{"formula": "MgMn₂Ga₄Fe₂Se₁₁", "sg": "No. 193", "xc": "ML-r2SCAN and r2SCAN+rVV10", "total (electronic + ionic) dielectric constant": 13.5}